# Values estimated by a neural network for known or invented materials (not calculations)

ML-r2SCAN+U shifted to the HSE06 gap run on Zn30CoVO32 (space group P4/mmm) finished: refractive index at 589 nm (across c) = 2.1
ML-r2SCAN shifted to the HSE06 gap run on Ag1 Ga3 O8 Sr2 (space group R3m) finished: refractive index at 589 nm (across c) = 2.2
ML-r2SCAN shifted to the HSE06 gap run on F6 Hg1 In1 Na1 (space group P-31c) finished: refractive index at 589 nm (across c) = 1.5
ML-r2SCAN+rVV10 shifted to the HSE06 gap run on K2 Rb1 S4 Ta1 (space group I-42m) finished: refractive index at 589 nm (across c) = 2.1
ML-r2SCAN shifted to the HSE06 gap run on Ba1 Fe4 O12 Sb2 (space group I4/m) finished: refractive index at 589 nm (across c) = 2.1
ML-r2SCAN+U shifted to the HSE06 gap run on RbRa2Cr2F11 (space group I4/mmm) finished: refractive index at 589 nm (across c) = 1.5
ML-r2SCAN shifted to the HSE06 gap run on Cr2 Fe3 H6 K1 O14 (space group R-3m) finished: refractive index at 589 nm (across c) = 2.1
ML-r2SCAN shifted to the HSE06 gap run on F6 Ir1 Mg1 (space group P312) finished: refractive index at 589 nm (across c) = 1.7